KCl (100) [Fm-3m]/Bi2In4S9 (101) [P2_1/m] heterostructure / ML-r²SCAN+rVV10 with HSE06 band edges / valence offset (film less substrate): -1.91 eV
Fdd2 TiP2S6(110) on I4/mmm SrO2(001) / ML-r²SCAN+rVV10 with HSE06 band edges / valence offset (film less substrate): -0.64 eV
R-3m Bi2Te2S(0001) on I-42d CuInS2(110) / ML-r²SCAN+rVV10 with HSE06 band edges / valence offset (film less substrate): -0.09 eV
P-3m1 MgCl2(0001) on Pm-3m BaSnO3(100) / ML-r²SCAN+rVV10 with HSE06 band edges / valence offset (film less substrate): -2.53 eV